tetragonal Ba<sub>2</sub>OTe in P4/nmm, chlorine-on-oxygen substitution (Cl<sub>O</sub>); ML-HSE06 (remark: further charges may be stable); transition level above valence band (+1/0) 2.64 eV
Ba3GeO in Pnma, Ge on O's site; ML-HSE06 (remark: further charges may be stable); transition level above valence band (+1/0) 0.25 eV
triclinic Rh<sub>2</sub>Ni<sub>2</sub>O<sub>5</sub> in P1; ML-HSE06 with spin-orbit coupling where it matters, averaged at 300 K, over all directions; mean hole mass in HSE06 3.8 mₑ
amorphous La96Ge4 oxide; ML-r2SCAN with HSE06's shift (remark: a learned potential made the glass; this method failed a lab check); predicted Tauc gap 4.85 eV
tetragonal Sr<sub>2</sub>RbI<sub>5</sub> (001) in I4/mcm, from the bulk band edges; ML-r2SCAN+rVV10; ionization energy 5.44 eV
melt-quenched amorphous Ta–Lu–O (26.7 at.% Ta, 2.6 at.% Lu and 70.7 at.% O); ML-r2SCAN (remark: a learned potential made the glass); static dielectric constant 18.2
ML TiS<sub>3</sub>/NiAl(110); ML-r2SCAN+rVV10; unrelaxed work of separation 1.10 J/m²
Ba2BeV2O8 in P21/c; ML-r2SCAN; electronic permittivity 3.40
monoclinic Be<sub>2</sub>Mg<sub>4</sub>Sr<sub>3</sub>N<sub>6</sub> in C2/m; ML-r2SCAN; mean linear thermal expansion at 300 K 10.6 ppm/K
Cs4LaCuSnO6 in P-1; ML-r2SCAN; shear modulus 13.6 GPa
melt-quenched amorphous GeAsTe (atomic ratio Ge:As:Te = 13:32:55); ML-HSE06 (remark: a learned potential made the glass); predicted gap without tail states 1.37 eV
BeO(11-20) [P6<sub>3</sub>mc] on a ZrO<sub>2</sub>(111) [Fm-3m] substrate; ML-r2SCAN+rVV10 (remark: this method failed a lab check); work of separation 1.35 J/m²